| crystal | space group | system | functional | remark | result |
|---|---|---|---|---|---|
| orthorhombic ScPdZn | Cmcm | neutral Pd monovacancy, Pd-rich | ML-r²SCAN | - | E<sub>form</sub> 2.4 eV |
| Ag<sub>2</sub>O(111) with an AlTaO<sub>4</sub>(010) overlayer | - | - | ML-r²SCAN+rVV10 with HSE06 band edges | - | VBM of AlTaO<sub>4</sub> relative to Ag<sub>2</sub>O -1.4 eV |
| junction between InP and In<sub>0.375</sub>Al<sub>0.5625</sub>Ga<sub>0.0625</sub>As<sub>0.9375</sub>P<sub>0.0625</sub> on InP(001) | - | - | ML-HSE06 + SOC | this method failed a lab check | CBM of In<sub>0.375</sub>Al<sub>0.5625</sub>Ga<sub>0.0625</sub>As<sub>0.9375</sub>P<sub>0.0625</sub> relative to InP 0.3 eV |
| LaGa3Cr4O12 | Im-3 | - | ML-HSE | - | estimated band gap E<sub>g</sub> 4.4 eV |
| PdCoO<sub>2</sub>(0001)/cubic GaN(100) | - | - | ML-r²SCAN+rVV10 | this method failed a lab check | separation work 4.6 J/m2 |
| amorphous Co58Zr28B10Mo4 | - | - | ML-r²SCAN | a learned potential made the glass; the modulus is about 15% above a fully relaxed glass's | Young's modulus 127 GPa |
| junction between YScO<sub>3</sub> and PbTiO<sub>3</sub> on KNbO<sub>3</sub>(001) | - | - | an ML model of a dielectric-dependent hybrid + SOC | this method failed a lab check | CBM of PbTiO<sub>3</sub> relative to YScO<sub>3</sub> -3.1 eV |
| tetragonal Cu<sub>3</sub>Au<sub>5</sub> | P4/mmm | - | ML-GGA-PBEsol | - | formation enthalpy 0.0 eV atom⁻¹ |
| MgGa2O4 | Imma | - | ML-HSE | - | ε<sub>inf</sub> 3.4 |
| monolayer MoSi2N4 on Cr(100) | - | - | ML-r²SCAN+rVV10 | - | unrelaxed W<sub>sep</sub> 1.3 J/m2 |
| monoclinic PdMo<sub>2</sub> | C2/c | - | ML-r²SCAN | - | bulk modulus 248 GPa |
| hexagonal SrCaLu<sub>2</sub>Tl<sub>2</sub>Te<sub>6</sub> | P6<sub>3</sub>mc | - | ML-HSE | - | estimated band gap E<sub>g</sub> 1.3 eV |
| monoclinic Ba<sub>3</sub>Nb<sub>2</sub>O<sub>8</sub> | C2/c | - | ML-r²SCAN | - | effective mass of holes 9 mₑ |
| orthorhombic AuMo | Pmmn | - | ML-r²SCAN | - | estimated band gap E<sub>g</sub> 0.0 eV |
| interface between ScCo<sub>2</sub> and InAs(110) | - | - | ML-r²SCAN | - | interfacial energy per unit area (γ<sub>int</sub>) 0.2 J/m2 |
| orthorhombic Mg<sub>14</sub>ZnCoO<sub>16</sub> | Pmmm | - | ML-r²SCAN+U and HSE06 | - | ε<sub>inf</sub> 3.1 |
| MoO<sub>3</sub>(100) with a MgI<sub>2</sub>(0001) overlayer | - | - | ML-r²SCAN+rVV10 with HSE06 band edges | - | VBM of MgI<sub>2</sub> relative to MoO<sub>3</sub> 2.5 eV |
| monoclinic ZnCdO<sub>2</sub> | C2/m | - | ML-r²SCAN | - | effective mass of holes 1.3 mₑ |
| La<sub>0.68</sub>Al<sub>0.17</sub>Zn<sub>0.15</sub>O<sub>1.42</sub> glass | - | - | ML-r²SCAN | a learned potential made the glass | static relative permittivity 22 |
| orthorhombic Li<sub>2</sub>Sr<sub>2</sub>(SO<sub>4</sub>)<sub>3</sub> | Pbcn | C-for-O substitution | ML-r²SCAN with HSE06 band edges | further charges may be stable | trap level E<sub>t</sub> − E<sub>v</sub> (0/-) 4.7 eV |
| triclinic Fe<sub>2</sub>Si<sub>4</sub>MoO<sub>13</sub> | P-1 | - | ML-r²SCAN, quasi-harmonic to first order | - | average linear CTE at 300 K (r2SCAN) 5 ppm/K |
| monoclinic La<sub>2</sub>Cu<sub>2</sub>BMo<sub>2</sub>Ru<sub>2</sub> | Cm | - | ML-r²SCAN | - | bulk modulus 128 GPa |
| perovskite calcium stannate | - | - | ML-r²SCAN+U | - | formation enthalpy -2.6 eV atom⁻¹ |
| Sn | Fd-3m | dilute Ru solute | ML-r²SCAN | - | solution enthalpy referenced to the pure solute element 2.1 eV |